Estimates, from a fitted model

# ML-estimated fundamental gap [eV]; ML-estimated melting point T_m [kelvins]; ML-estimated CTE [10⁻⁶/K]; ML-estimated Debye temperature Θ_D [K]
Eu4V2O11 (europium vanadium oxide) (P-1): 2.86 1857 7.5 376
Ba0.9Cd0.1Te: 2.73 1682 16 165
CdBr1.9Cl0.1: 4.62 827 27 150
BeAg2SnTe4 (beryllium silver tin telluride): 0.91 977 8 181
FeIn2CdS5 (iron indium cadmium sulfide): 1.54 1297 9 241
Li1 O6 Sc1 Se2: 5.52 1087 20 351
Mn0.9Pd0.1O: 2.69 1819 11 451
Mg0.3Ba0.7O (magnesium barium oxide): 4.79 1797 14 322